A fitted model's guesses for materials that may not exist

We ran ML-r²SCAN+rVV10 on Im-3m Nb(110) on P4/mmm MnIr(110), fit 3 and found that its interfacial contact potential is -0.10 eV. When CaCdP2Rb2 (Ibam, orthorhombic) (absolute temperature 300 K) is calculated with ML-r2SCAN, the c-axis lattice thermal conductivity is 1.68 W/m·K. When neutral V(Pd) in Al2Pd (I4/mcm, tetragonal) is calculated with ML-r2SCAN, the change in net magnetic moment per vacancy is 0.003 Bohr magnetons. We ran ML-r2SCAN on Ba2O12RaY6 (P-6, hexagonal) and found that its electron effective mass in the ab plane is 1.47 m₀. We ran ML-r2SCAN on Ir5La8Pt (I-4, tetragonal) and found that its atomization energy per atom is 6.02 eV atom⁻¹. When Sr4Au3Al (Pmm2) is calculated with ML-r2SCAN, the CIE L* is 77.8. We ran ML-r²SCAN+rVV10 on a hexagonal LaCu2(10-11)/rhombohedral As(0001) stack and found that its minimum interfacial distance is 2.39 angstrom. When SrLaAuTe3 (Pnma) is calculated with ML-r²SCAN + spin-orbit coupling, the spin-splitting coefficient α_VB is 0.0000 eV Å. We ran ML-r²SCAN+U shifted to the HSE06 gap on Ni7O10Rh2 (P-1, triclinic) and found that its threshold energy for direct absorption of 1 per micrometer is 3.36 eV. When O8P2SiSr(001) surface (C2/m, monoclinic) is calculated with ML-r2SCAN, the scalar surface stress ½ Tr f (positive if tensile) is -0.53 N/m. We ran ML-r2SCAN on AlN2Sc3 (P6_3/mmc, hexagonal) and found that its Fermi velocity v_F (rms) is 5.03 ×10⁵ m/s. We ran ML-r2SCAN on Pd2PtGa (P4/mmm) and found that its interband part of Im ε(ω) at a photon energy of 5 eV is 5.93.